Machine-learning estimates, not calculations

crystal  method  remark  work of separation [J/m²]
BaAg2(011) [Imma]/TiW(110) [Fd-3m] [bcc (110)] junction  ML-r²SCAN+rVV10  -  1.9
La(111) on CaMoO4(001) (scheelite structure)  ML-r²SCAN+rVV10  this method failed a lab check: a work of adhesion's change between two substrates  1.9